Neural-network predictions for possibly hypothetical materials

When Sc2Rh3Pd [P-3m1] is calculated with ML-r2SCAN meta-GGA, the bulk elastic modulus is 172 GPa.